Learned estimates of DFT results for known or invented materials.

[ML-r2SCAN+rVV10] NH4NO3 (P-421m), (100) surface: direction-averaged surface stress (tensile positive) = 0.1 N/m
[ML-r2SCAN+rVV10] Na(NH3)2NH2 (C2221): modulus of hydrostatic compression = 15 GPa